Approximate values from a learned model for real and hypothetical materials (not calculations)

BaFeMoP6O20 [P-3m1] | ML-r2SCAN+U and HSE06 | high-frequency dielectric constant 2.98
monoclinic Na2PaMoO6 [C2/m, No. 12] | ML-r2SCAN | εs 39.8
(10-11) rhombohedral Ce16H32SeS7 surface [R-3m, No. 166], from the bulk band edges | ML-r2SCAN | ionization energy 3.69 eV
AlVO4 [P-1], Mn on V's site | ML-HSE06 (remark: further charges may be stable) | E(+/0) - E_VBM 1.27 eV
orthorhombic ZnHf4Se8 [Pmma, No. 51] | ML-r2SCAN+rVV10 | bulk modulus K 51.6 GPa
triclinic C10H17N3S5 [P-1, No. 2] | ML-r2SCAN+rVV10 | mh 7.3 m_0
amorphous Ga45As31Se24 (at.%) | ML-r2SCAN+rVV10 (remark: a learned potential made the glass) | formation energy per atom (E_form) -0.30 eV atom⁻¹
amorphous La0.5Si0.26Sc0.24O0.92N0.47 | ML-r2SCAN (remark: a learned potential made the glass) | estimated bandgap with tail states 2.85 eV